Approximate values from a learned model (not calculations):

We ran ML-r2SCAN+U on LiGdMnO₃ [Cmcm, orthorhombic] and found that its electron band mass is 0.6 m_0.
We ran ML-r2SCAN+U on CaLaCr2O6 [Pmn21] and found that its electron band mass is 4 m_0.